Surrogate-model predictions

compound, method, work of separation [J/m^2]
hexagonal AlTi4N3(0001) covered by tetragonal MnIr(110), surrogate r²SCAN+rVV10, 5.3
orthorhombic Nb2B3(010) covered by cubic Co(100), surrogate r²SCAN+rVV10, 4.3